Learned estimates of DFT results for possibly hypothetical materials:

When an oxygen monovacancy (VO) in Ba2NdGaO5 in Imma, #74 (optimal growth conditions for forming the defect) is calculated with ML-r2SCAN with HSE06 band edges (remark: further charges may be stable), the ΔH_f (E_F = E_VBM + E_g/2) is 0.01 eV. When interstitial polonium (Po_i) in ScTaO4 in P2/c, #13 (optimal growth conditions for forming the defect) is calculated with ML-r2SCAN with HSE06 band edges (remark: further charges may be stable), the ΔH_f (E_F = E_VBM + E_g/2) is 4.52 eV. We ran an ML model of the study of a defect (r2SCAN, against HSE06's band edges) on interstitial silver (Ag_i) in Ag6Zn3Sn3Te4S8 in Cm, #8 (remark: further charges may be stable) and found that its mid-gap defect formation energy in the most favourable chemical-potential limit is 0.64 eV. We ran an ML model of the study of a defect (r2SCAN, against HSE06's band edges) on interstitial H in Ca3SiO5 in P63mc (remark: further charges may be stable) and found that its mid-gap defect formation energy in the most favourable chemical-potential limit is 0.83 eV.